Machine-learning estimates, not calculations

Crystal, Symmetry, Case, Theory, Result
Al2O3, -, "interstitial Au atom with charge +3, θ-phase", ML-predicted r2SCAN, rate-limiting migration barrier 1.19 eV
GaAs, F-43m, "interstitial Hf diffusion, zinc-blende, charge +2", ML-predicted HSE06, migration barrier 1.71 eV